formula, space group, case, functional, remark, transition level ε(0/1−) measured from the VBM [eV]
AgMg2GaS4, I-42m, N_S center, ML-DD-RSH-CAM, further charges may be stable, 1.57
AgGaSiS4, I-4, Sn_Ga center, ML-r²SCAN with HSE06 band edges, further charges may be stable, 2.18